- Heusler YPd2In, neutral missing Y atom, μ_Y at the Y-rich limit: ML-r²SCAN E_form 2.83 eV
- Ag2AuSbS4 (Pmn21), substitutional Te on the Sb site, at the chemical potential limit most favorable to the defect: ML-r²SCAN with HSE06 band edges (remark: further charges may be stable) defect formation energy at mid-gap 0.84 eV